Output of a DFT surrogate for materials that may not exist (not simulated directly)

## lanthanum molybdenum oxide La2MoO6 (space group I4_1/acd), H interstitial (H_i)
an ML model of the study of a defect (r²SCAN, against HSE06's band edges) results
remark: further charges may be stable
defect formation energy (DFE) with EF at the center of the band gap, under defect-favoring growth conditions: 0.34 eV

## I4/mmm MoSi2(110) on P63mc CdSe(11-20)
ML-r²SCAN+rVV10 with HSE06 band edges results
remark: this method failed a lab check
electron injection barrier: -0.09 eV